Estimates, from a fitted model

Table. ML-estimated C13 [GPa].
EuY2AlO6, 104